U2MoSe6 (space group P21/c) | ML-HSE06 hybrid DFT | estimated band gap 0.48 eV
KNaHgSiSe4 (space group P4/nbm) | ML-HSE06 hybrid DFT | estimated band gap 2.15 eV